Q: What does ML-r2SCAN meta-GGA give for Pt in Al at 700 K?
A: The free energy change per solute atom on segregation from the bulk to grain boundaries is -0.56 eV.

Task: estimate the ML-r2SCAN meta-GGA result for a dilute Mn dopant in La in P6$_{3}$/mmc, #194.
Answer: solution energy relative to the elemental solute 0.63 eV

Task: estimate the ML-r2SCAN+rVV10 with HSE06 band edges result for cubic rubidium oxide (110) on trigonal bismuth phosphate (10-10).
Answer: valence band discontinuity ΔE$_{v}$ (positive if higher in Rb$_{2}$O) 2.78 eV

Q: What does ML-r2SCAN meta-GGA give for Pt$_{4}$Ir$_{2}$Cu$_{7}$Zn$_{7}$ in P-1, #2?
A: The predicted band gap E$_{g}$ is 0.00 eV.